Surrogate-model predictions

With ML-r2SCAN+rVV10, we obtain for pyrite CoS2(100)/SiO2(001) [P41212] (remark: this method failed a lab check: work of separation) a work of separation of 0.85 J/m². With ML-r2SCAN+rVV10, we obtain for bcc K(100)/cubic ZrN(100) a work of separation of 0.41 J/m². Calculations on CsCl-type LiTl(111)/tetragonal Pb2ZrTiO6(110) [perovskite (100)] with ML-r2SCAN+rVV10 (remark: this method failed a lab check: work of separation) yield a work of separation of 1.5 J/m². Calculations on tetragonal YSi2(001)/tetragonal AlInAs2(100) [zincblende (110)] with ML-r2SCAN+rVV10 (remark: this method failed a lab check: work of separation) yield a work of separation of 1.07 J/m². With ML-r2SCAN+rVV10, we obtain for monoclinic Co2Al9(001)/rutile RuO2(110) a work of separation of 3.63 J/m². With ML-r2SCAN+rVV10, we obtain for I4/mmm Cs2HgO2(110) on Pmc21 AlGaN2(010) [wurtzite (10-10)] a work of separation of 0.89 J/m². With ML-r2SCAN+rVV10, we obtain for C2/m TiO(201) on P4/nmm PrOI(001) (remark: this method failed a lab check: work of separation) a work of separation of 0.56 J/m². Calculations on tetragonal WSi2(101)/cubic KBr(100) with ML-r2SCAN+rVV10 (remark: this method failed a lab check: work of separation) yield a work of separation of 0.35 J/m².